Compound; Theory; Remark; Work of separation [J/m²]
CaHI(001) [P4/nmm]/Sr2PdO3(001) [Immm] stack; ML-r²SCAN+rVV10; this method failed a lab check; 0.31